Output of a DFT surrogate for possibly hypothetical materials (not calculations):

With ML-r2SCAN+U and HSE06, we obtain for MgAgPO₄ [P-1] an ε∞ of 2.93.
Calculations on Ti₃BN [Pnma] with ML-r²SCAN yield an E_f of -1.22 eV/atom.
Calculations on Rb₂GeTi₃O₉ [P6₃/m] (300 K) with ML-r²SCAN yield a lattice thermal conductivity κl in the absence of isotopic disorder of 2.51 W/(m K).
With ML-r2SCAN with HSE06 band edges, we obtain for a hydrogen interstitial defect in VInO₄ [P3₁21] (under the most favorable growth conditions for the defect) (remark: further charges may be stable) an energy of defect formation with the Fermi level at the gap centre of 0.05 eV.
With ML-r2SCAN+rVV10, we obtain for HgMg₂Se₃ [I-4m2] a shear modulus of 15.2 GPa.
With ML-HSE06+SOC, we obtain for In0.5625Ga0.4375As/In0.625Al0.3125Ga0.0625P on GaAs(001) (remark: this method failed a lab check) an Ev(In₀.₅₆₂₅Ga₀.₄₃₇₅As) - Ev(In₀.₆₂₅Al₀.₃₁₂₅Ga₀.₀₆₂₅P) of 0.78 eV.
With ML-r²SCAN, we obtain for a neutral yttrium vacancy in In₅Y₃ [Pmma] (Y-rich) a formation enthalpy of 1.94 eV.
Calculations on a CoAl(110) coating on La-ended La₂SiO₅(010) with ML-r2SCAN+rVV10 with HSE06 band edges yield an n-type SBH of 2.35 eV.
Calculations on TaLaO₄ [P2₁2₁2] with ML-r2SCAN+U, with HSE06's ε∞ yield a static dielectric constant of 42.2.
Calculations on amorphous Ge₀.₄₂Si₀.₁₈Te₀.₄ with ML-r2SCAN with HSE06's shift (remark: a learned potential made the glass; this method failed a lab check) yield a predicted Tauc optical gap of 0.55 eV.
With ML-r2SCAN+rVV10, we obtain for an AgScO₂(0001)/tetragonal BaTiO₃(100) stack (remark: this method failed a lab check) a work of separation W_sep of 1.42 J/m2.
With an ML model of a learned potential, we obtain for amorphous Ge36Si6Te44S14 a volumetric mass density of 4.69 g/cm3.
Calculations on GaScCuF₇ [P-1] with ML-r²SCAN yield an E_f of -3.07 eV/atom.
With ML-r²SCAN, we obtain for TiZr₆Sb₂ [P-62m] a shear modulus of 52 GPa.
Calculations on a MoP(0001) contact on Si₂CN₄(100) with ML-r2SCAN+rVV10 with HSE06 band edges (remark: this method failed a lab check) yield an n-type SBH of 3.06 eV.
With ML-r2SCAN+rVV10, we obtain for a CuAu(101) coating on NiGe(210) (remark: this method failed a lab check) a work of separation W_sep of 2.29 J/m2.
With ML-r²SCAN, we obtain for a neutral vanadium vacancy in Ga₂VTa₃Zr [C2/m] (V-rich) a formation enthalpy of 2.17 eV.
With ML-r2SCAN+rVV10 with HSE06 band edges, we obtain for a TiSi₂(021) [Cmcm] contact on HfSe₃(001) (remark: this method failed a lab check) an n-type SBH of 0.13 eV.
With ML-r2SCAN+rVV10, we obtain for MoLi₂C₃O₈ [P1] a shear modulus of 22.7 GPa.
With ML-HSE06, we obtain for interstitial oxygen in Y₂Si₂O₇ [P-1] (remark: further charges may be stable) a (0/+) level relative to the valence band maximum of 1.21 eV.
Calculations on bilayer TaMn₂Te₃ with ML-r2SCAN+rVV10 (remark: this method failed a lab check) yield an ideal work of separation of 0.333 J/m2.
With ML-r2SCAN+rVV10, we obtain for amorphous Sr₀.₄₂Zn₀.₄₁Ba₀.₁₇O (remark: a learned potential made the glass) a modulus of elasticity of 55 GPa.
Calculations on a film of HfW₂ on GaN(000-1) with ML-r²SCAN yield a γ_int of -0.71 J/m2.
Calculations on the (210) facet of Ni₂NbTeSe [Pnma] with ML-r2SCAN+rVV10 yield a work function Φ of 4.64 eV.